Surrogate-model predictions

ZrB2 (10-11) deposited on NbIr (101) / surrogate r2SCAN+rVV10 / W_sep: 4.42 J/m²
RuAl (110) deposited on Y5Ge3 (0001) / surrogate r2SCAN+rVV10 / W_sep: 2.89 J/m²
Fm-3m YP(100) on P63/mmc NiAs(10-11) / surrogate r2SCAN+rVV10 / W_sep: 1.6 J/m²
Pr (0001) deposited on AlTi4N3 (0001) / surrogate r2SCAN+rVV10 / W_sep: 2.8 J/m²
MgAu (100) deposited on cubic GaN (110) / surrogate r2SCAN+rVV10 (remark: this method failed a lab check: work of separation) / W_sep: 1.71 J/m²
YbIn (110) deposited on LaZn5 (0001) / surrogate r2SCAN+rVV10 / W_sep: 2.31 J/m²
HoS (100) deposited on InGaN2 (010) [wurtzite (10-10)] / surrogate r2SCAN+rVV10 (remark: this method failed a lab check: work of separation) / W_sep: 1.87 J/m²
TiTe2 (0001) deposited on TeO2 (110) / surrogate r2SCAN+rVV10 (remark: this method failed a lab check: work of separation) / W_sep: 0.21 J/m²
LaCu2 (10-11) deposited on TmTl (100) / surrogate r2SCAN+rVV10 / W_sep: 2.24 J/m²
Al (100) deposited on BaZnOS (010) / surrogate r2SCAN+rVV10 (remark: this method failed a lab check: work of separation) / W_sep: 0.51 J/m²
Zr3O (10-11) deposited on ScRh3 (110) / surrogate r2SCAN+rVV10 / W_sep: 4.82 J/m²
Er (10-10) deposited on Cr5B3 (001) / surrogate r2SCAN+rVV10 / W_sep: 4.1 J/m²
Pd2B (110) deposited on RhSi (110) / surrogate r2SCAN+rVV10 / W_sep: 3.02 J/m²
P42/n Nb3Si(100) on R-3m BaGeF6(10-10) / surrogate r2SCAN+rVV10 (remark: this method failed a lab check: work of separation) / W_sep: 1.18 J/m²
Pmmn Cu3Sn(100) on Pm-3m Cu3Au(111) / surrogate r2SCAN+rVV10 / W_sep: 2.64 J/m²
I4/mmm Ba2ZrS4(001) on Pm-3m CsPbF3(100) / surrogate r2SCAN+rVV10 / W_sep: 0.71 J/m²